Surrogate-model predictions (not simulated directly):

crystal; space group; functional; result
La5Fe2As; I4/mcm; ML-r2SCAN; states at Fermi level 0.8 per eV per atom
C14H11N2O11Tb; P-1; ML-r²SCAN+rVV10; electron density of states mass 7 m_e